# Values estimated by a neural network for materials that may not exist (not first-principles results)

With ML-r²SCAN+rVV10 with HSE06 band edges, we obtain for the cubic TiTc(100)/tetragonal HfO2(100) contact (remark: this method failed a lab check) an electron barrier of 2.0 eV.